crystal; theory; remark; work per unit area to separate the interface without relaxation [J m-2]
largely disordered CoTa in contact with amorphous ZrO2, interfacial oxygen 2 nm⁻²; ML-DFT (r2SCAN); a learned potential made the glass; 3.9
Zr3La in contact with amorphous Al2O3; ML-DFT (r2SCAN); a learned potential made the glass; 2.9
SnPb in contact with amorphous Al2O3; ML-DFT (r2SCAN); a learned potential made the glass; 0.3
crystalline Nb3Ta in contact with amorphous Al2O3; ML-DFT (r2SCAN); a learned potential made the glass; 3.1